Within ML-r²SCAN+rVV10, GaGeTeS glass (atomic ratio Ga:Ge:Te:S = 21:17:41:21) (remark: a learned potential made the glass) is found to have an average distance between bonded atoms of 2.537 Å.

Within ML-r²SCAN+rVV10, B:H glass (82 at.% B and 18 at.% H, ρ = 2.833 g/cm³) (remark: a learned potential made the glass) is found to have an average distance between bonded atoms of 1.732 Å.

Within ML-r²SCAN+rVV10, amorphous Zr76Si14Al10 oxide (remark: a learned potential made the glass) is found to have an average distance between bonded atoms of 2.059 Å.

Within ML-r²SCAN+rVV10, Si17.9Zn10.7P7.1O64.3 glass (remark: a learned potential made the glass) is found to have an average distance between bonded atoms of 1.708 Å.